Estimates, from a fitted model

For each compound: ML-estimated thermal conductivity [W/m·K]; ML-estimated Young's modulus [gigapascals]; ML-estimated shear modulus [GPa]; ML-estimated enthalpy of formation from the elements [eV atom⁻¹]
Lu3Fe5Se12, 2.1, 54, 21, -1.0
Na$_{2}$ZrTeO$_{6}$, 3.7, 211, 90, -2.3
Ba$_{2}$TmMg$_{3}$F$_{13}$, 1.8, 87, 35, -4.1
Ga$_{2}$S$_{5}$, 2.3, 46.4, 19, -0.63
TiCoAs, 10, 242, 90, -0.8
YTl$_{2}$InSe$_{4}$, 0.57, 46.3, 18, -1.0
KAg3O2, 1.0, 30.8, 12, -0.54
SrBiPbSe$_{3}$F, 0.67, 57, 22, -1.4
AgSbSe, 0.52, 34.1, 13, -0.12
LaSnCl$_{7}$, 1.0, 24.6, 9, -1.8
Sr$_{2}$W$_{3}$Se$_{8}$, 1.8, 62, 24, -1.0
La$_{0.01}$Gd$_{0.99}$VO$_{4}$, 8, 124, 48, -3.2
CaCd$_{12}$O$_{3}$F$_{20}$, 1.7, 84, 31, -2.4
K$_{4}$RbS$_{7}$Y$_{3}$, 2.0, 56, 22, -2.0
Sc$_{0.98}$Yb$_{0.02}$BO$_{3}$, 20, 216, 80, -3.4
Ho$_{1.95}$Ta$_{0.05}$O$_{3}$, 7.0, 179, 67, -3.9
LiBiTe$_{2}$, 0.70, 42.5, 17, -0.54
CuGaTeO, 4.3, 59, 23, -0.9
TbEuMg$_{10}$Se$_{11}$S$_{2}$, 1.5, 76, 30, -1.6
Cs$_{9}$La$_{2}$Bi$_{6}$Cl$_{9}$F$_{24}$, 0.44, 29.3, 12, -2.6
Cu$_{0.45}$Ag$_{0.5}$In$_{0.92}$Ga$_{0.08}$Te$_{2}$, 1.5, 45.2, 17, -0.31
orthorhombic NaAgSe (Pnma, orthorhombic), 0.69, 43.7, 17, -0.68
Nd3Al5Te12, 0.9, 46.7, 19, -1.0
Li$_{2}$MgZrO$_{4}$, 4.4, 196, 80, -3.1